ML-r2SCAN with HSE06's shift gives a-Bi<sub>0.53</sub>Ta<sub>0.47</sub>O<sub>1.97</sub> (remark: a learned potential made the glass; this method failed a lab check) an estimated Tauc band gap of 3.92 eV.
ML-r2SCAN with HSE06's shift gives amorphous In37Sb42Te21 (remark: a learned potential made the glass; this method failed a lab check) an estimated Tauc band gap of 0.27 eV.
ML-r2SCAN with HSE06's shift predicts that a-Nb<sub>0.5</sub>Ge<sub>0.27</sub>Zr<sub>0.23</sub>O<sub>2.25</sub> (remark: a learned potential made the glass; this method failed a lab check) has an estimated Tauc band gap of 4.42 eV.
ML-r2SCAN with HSE06's shift gives a-Si<sub>0.32</sub>Sb<sub>0.09</sub>Se<sub>0.59</sub> (remark: a learned potential made the glass; this method failed a lab check) an estimated Tauc band gap of 2.00 eV.
ML-r2SCAN with HSE06's shift gives amorphous La76Hf24 oxide (remark: a learned potential made the glass; this method failed a lab check) an estimated Tauc band gap of 5.13 eV.
ML-r2SCAN with HSE06's shift predicts that a-Ge<sub>0.25</sub>Te<sub>0.14</sub>Se<sub>0.61</sub> (remark: a learned potential made the glass; this method failed a lab check) has an estimated Tauc band gap of 1.43 eV.
ML-r2SCAN with HSE06's shift predicts that a-Al<sub>0.52</sub>Se<sub>0.48</sub> (remark: a learned potential made the glass; this method failed a lab check) has an estimated Tauc band gap of 2.46 eV.
ML-r2SCAN with HSE06's shift gives a-Ga<sub>0.16</sub>Si<sub>0.07</sub>Sb<sub>0.3</sub>Te<sub>0.47</sub> (remark: a learned potential made the glass; this method failed a lab check) an estimated Tauc band gap of 0.71 eV.
ML-r2SCAN with HSE06's shift predicts that amorphous Lu39Sb10Se51 (remark: a learned potential made the glass; this method failed a lab check) has an estimated Tauc band gap of 2.03 eV.
ML-r2SCAN with HSE06's shift gives a-Hf<sub>0.49</sub>Lu<sub>0.45</sub>Si<sub>0.06</sub>O<sub>1.775</sub> (remark: a learned potential made the glass; this method failed a lab check) an estimated Tauc band gap of 5.52 eV.
ML-r2SCAN with HSE06's shift gives a-Ga<sub>0.51</sub>Sb<sub>0.11</sub>Se<sub>0.38</sub> (remark: a learned potential made the glass; this method failed a lab check) an estimated Tauc band gap of 0.96 eV.
ML-r2SCAN with HSE06's shift gives a-Zr<sub>0.51</sub>Ti<sub>0.25</sub>Hf<sub>0.18</sub>Nb<sub>0.06</sub>O<sub>2.03</sub> (remark: a learned potential made the glass; this method failed a lab check) an estimated Tauc band gap of 4.34 eV.
ML-r2SCAN with HSE06's shift gives amorphous Si49Ga44Ti7 oxynitride with 76% N (remark: a learned potential made the glass; this method failed a lab check) an estimated Tauc band gap of 3.36 eV.
ML-r2SCAN with HSE06's shift predicts that a-As<sub>0.2</sub>Te<sub>0.37</sub>S<sub>0.43</sub> (remark: a learned potential made the glass; this method failed a lab check) has an estimated Tauc band gap of 0.92 eV.
ML-r2SCAN with HSE06's shift predicts that a-In<sub>0.13</sub>As<sub>0.31</sub>Sb<sub>0.22</sub>S<sub>0.34</sub> (remark: a learned potential made the glass; this method failed a lab check) has an estimated Tauc band gap of 0.65 eV.
ML-r2SCAN with HSE06's shift predicts that a-HfZrAlO<sub>x</sub>N<sub>y</sub> (Hf:Zr:Al = 72:19:9, O:N = 20:80) (remark: a learned potential made the glass; this method failed a lab check) has an estimated Tauc band gap of 2.83 eV.
ML-r2SCAN with HSE06's shift predicts that a-Zn<sub>0.65</sub>Al<sub>0.19</sub>Zr<sub>0.12</sub>Ge<sub>0.04</sub>O<sub>1.255</sub> (remark: a learned potential made the glass; this method failed a lab check) has an estimated Tauc band gap of 3.38 eV.
ML-r2SCAN with HSE06's shift predicts that a-As<sub>0.02</sub>Te<sub>0.17</sub>Se<sub>0.81</sub> (remark: a learned potential made the glass; this method failed a lab check) has an estimated Tauc band gap of 1.08 eV.
ML-r2SCAN with HSE06's shift predicts that amorphous Nb<sub>0.78</sub>Ti<sub>0.22</sub> alloy (remark: a learned potential made the glass; this method failed a lab check) has an estimated Tauc band gap of 2.79 eV.
ML-r2SCAN with HSE06's shift gives amorphous Lu86Al7La7 oxide (remark: a learned potential made the glass; this method failed a lab check) an estimated Tauc band gap of 5.09 eV.
ML-r2SCAN with HSE06's shift predicts that a-Mg<sub>0.5</sub>Ti<sub>0.22</sub>Nb<sub>0.17</sub>Ge<sub>0.11</sub>O<sub>1.585</sub> (remark: a learned potential made the glass; this method failed a lab check) has an estimated Tauc band gap of 4.43 eV.
ML-r2SCAN with HSE06's shift predicts that a-AlBO<sub>x</sub>N<sub>y</sub> (Al:B = 80:20, O:N = 82:18) (remark: a learned potential made the glass; this method failed a lab check) has an estimated Tauc band gap of 5.34 eV.
ML-r2SCAN with HSE06's shift predicts that amorphous Zn40Ge33W17Si10 oxide (remark: a learned potential made the glass; this method failed a lab check) has an estimated Tauc band gap of 4.31 eV.
ML-r2SCAN with HSE06's shift gives a-Pb<sub>0.48</sub>Zr<sub>0.26</sub>Ga<sub>0.26</sub>O<sub>1.39</sub> (remark: a learned potential made the glass; this method failed a lab check) an estimated Tauc band gap of 3.10 eV.